# Predictions of a model fitted to DFT (not simulated directly)

Q: What does ML-HSE06 give for Ta6MnInSe6S6 in P6322?
A: The estimated band gap is 0.00 eV.

Q: What does ML-r2SCAN give for the (111) surface of NiTi2Mo7S18 in Cm?
A: The surface energy is 0.74 J/m².

Q: What does ML-r²SCAN+rVV10 with HSE06 band edges give for Zr2InN (0001) on a germanium (100) substrate (remark: this method failed a lab check)?
A: The electron barrier is 0.54 eV.

Q: What does ML-r2SCAN give for Be2Al2O5 in Cm (remark: without LO-TO splitting)?
A: The highest zone-center phonon frequency is 973 cm⁻¹.

Q: What does ML-r²SCAN+rVV10 give for a copper (001)/calcium stannate (001) stack (remark: this method failed a lab check)?
A: The work of separation is 1.57 J/m².

Task: estimate the ML-HSE06 + SOC result for GaAs/ZnSe0.375Te0.625 on GaAs(001) (remark: this method failed a lab check).
Answer: electron barrier from the first layer into the second 0.50 eV

Q: What does ML-r2SCAN give for Y3Si4TeW6 in Pmm2?
A: The formation energy is -0.43 eV per atom.

Q: What does ML-r2SCAN give for ZnHfF6 in Fm-3m?
A: The static dielectric constant is 6.41.

Q: What does ML-r2SCAN give for SrCoOS in P63mc?
A: The shear modulus is 34.6 GPa.

Q: What does an ML model of a dielectric-dependent hybrid + SOC give for a PbZr0.25Sn0.75O3/calcium stannate heterostructure on La0.5Bi0.5Al0.5Sc0.5O3(001) (remark: this method failed a lab check)?
A: The hole barrier from the first layer into the second is 1.45 eV.

Q: What does ML-r²SCAN+rVV10 give for Ag2Sb3 in P4/nmm?
A: The formation energy is 0.14 eV per atom.

Task: estimate the ML-r2SCAN result for the ScCu2Ga/indium phosphide (110) contact.
Answer: interface energy -0.21 J/m²